Surrogate-model predictions

Pnma PdGe(011) on P63/mmc Cd(0001) by estimated r2SCAN+rVV10 => work of separation 1.44 J/m^2
Pd₇Se₂(001) (P2₁/c) on an InN(10-10) (P6₃mc) substrate by estimated r2SCAN+rVV10 (remark: this method failed a lab check: work of separation) => work of separation 1.98 J/m^2
ZrS₂(0001) (P-3m1) on a SrCN₂(11-20) (R-3m) substrate by estimated r2SCAN+rVV10 => work of separation 0.41 J/m^2
Lu(10-11) (P6₃/mmc) on a Ta(100) (Im-3m) substrate by estimated r2SCAN+rVV10 => work of separation 3.7 J/m^2
AlGaAs₂(100) (P-4m2) [zincblende (110)] on a Ba₂ZnO₃(001) (C2/c) substrate by estimated r2SCAN+rVV10 => work of separation 1.71 J/m^2
FeB(210) (Pnma) on a Zr₃Te(100) (I-4) substrate by estimated r2SCAN+rVV10 => work of separation 2.85 J/m^2
Hf₃Te₂(001) (I4/mmm) on a VTc(111) (Pm-3m) substrate by estimated r2SCAN+rVV10 => work of separation 1.96 J/m^2
TiGa₃(112) (I4/mmm) on a Pd₅B₂(100) (C2/c) substrate by estimated r2SCAN+rVV10 => work of separation 3.27 J/m^2
Ni₂Si(001) (Pnma) on a PdSi(011) (Pnma) substrate by estimated r2SCAN+rVV10 => work of separation 2.87 J/m^2
TaN(100) (Fm-3m) on a TiSi(210) (Pnma) substrate by estimated r2SCAN+rVV10 => work of separation 2.15 J/m^2
Fm-3m LiBr(100) on Fm-3m CdF2(111) by estimated r2SCAN+rVV10 => work of separation 0.43 J/m^2
SrPd₅(10-10) (P6/mmm) on a TiS₃(001) (P2₁/m) substrate by estimated r2SCAN+rVV10 (remark: this method failed a lab check: work of separation) => work of separation 1.32 J/m^2
P42/mnm RuO2(101) on Pnma Fe3C(110) by estimated r2SCAN+rVV10 => work of separation 3.71 J/m^2
Pm-3m Ni3Ge(100) on Im-3m Na(110) by estimated r2SCAN+rVV10 => work of separation 1.64 J/m^2
Ag(100) (Fm-3m) on a Hf₂S(0001) (P6₃/mmc) substrate by estimated r2SCAN+rVV10 => work of separation 3.28 J/m^2
FeP₂(010) (Pnnm) on an Al₂O₃(01-12) (R-3c) substrate by estimated r2SCAN+rVV10 => work of separation 0.88 J/m^2
TaB(010) (Cmcm) on a WSi₂(001) (I4/mmm) substrate by estimated r2SCAN+rVV10 => work of separation 5.56 J/m^2
CuPd(110)/CoSi(001) (FeSi structure) by estimated r2SCAN+rVV10 (remark: this method has passed no lab check, and failed one on pairs that react) => work of separation 3.63 J/m^2
CaF₂(110) (Fm-3m) on a Cu₂HgGeS₄(110) (I-42m) substrate by estimated r2SCAN+rVV10 => work of separation 0.42 J/m^2
YNi₂(111) (Fd-3m) on a Ti₃Al(0001) (P6₃/mmc) substrate by estimated r2SCAN+rVV10 => work of separation 3.33 J/m^2
Ba₃P₂O₈(0001) (R-3m) on a RhF₃(01-12) (R-3c) substrate by estimated r2SCAN+rVV10 => work of separation 0.61 J/m^2
Cr(110) (Im-3m) on a GdGaO₃(100) (Pnma) substrate by estimated r2SCAN+rVV10 (remark: this method failed a lab check: work of separation) => work of separation 2.62 J/m^2
WC(10-10) (P-6m2) on a PtAs₂(100) (Pa-3) substrate by estimated r2SCAN+rVV10 (remark: this method failed a lab check: work of separation) => work of separation 2.17 J/m^2
Nb₂Se(001) (C2/m) on a Ta₃Al₂C(100) (P4₁32) substrate by estimated r2SCAN+rVV10 => work of separation 2.32 J/m^2